Output of a DFT surrogate for possibly hypothetical materials (not simulated directly):

Calculations on a (001) slab of TaMoPt2 (P4/mmm, No. 123) with ML-RPBE yield an E_ad of H using RPBE of -0.43 eV.
Calculations on amorphous Sr64Ge36 oxide with ML-r2SCAN meta-GGA (remark: a learned potential made the glass) yield an energy of formation (E_form) of -2.78 eV atom⁻¹.